Surrogate-model predictions

1. hexagonal germanium dioxide, In(Ge)-Fe(Ge) pair: estimated HSE (remark: shallow levels aren't counted) (+/0) level relative to the valence band maximum 0.93 eV
2. diamond cubic silicon, W(Si)-C(Si) pair: ML-HSE complex binding energy (positive means attraction) for E_F at the CBM 0.64 eV